Machine-learning estimates, not calculations

{"compound": "α-Al2O3", "space_group": "R-3c", "system": "Ge on Al's site next to Sc on Al's site", "method": "ML-estimated DFT-HSE06", "remark": "shallow levels aren't counted", "transition level above valence band (-1/-3) [eV]": 7.48}
{"compound": "w-aluminum nitride", "system": "pair made of Ge substituting for Al and Cr at an interstitial site", "method": "ML-predicted DFT-HSE06", "remark": "shallow levels aren't counted", "transition level above valence band (+3/+2) [eV]": 1.22}
{"compound": "hafnium oxide", "space_group": "P2₁/c", "system": "Pd diffusing interstitially, monoclinic, 4+ charge state", "method": "ML-predicted DFT-r2SCAN", "migration barrier [eV]": 3.62}
{"compound": "monoclinic zirconia", "system": "pair made of Ca substituting for Zr and Lu substituting for Zr", "method": "ML-predicted DFT-HSE06", "binding energy (positive if they attract) (Ca_Zr(-2) + Lu_Zr(-1) → Ca_Zr–Lu_Zr(-3)) [eV]": -0.31}